Ba$_{3}$CaPb$_{2}$O$_{6}$ in P$\bar{3}$m1, #164, neutral V$_\text{Ca}$ defect, Ca-rich limit by ML-DFT-r2SCAN → defect formation enthalpy ΔH$_{f}$ 8.5 eV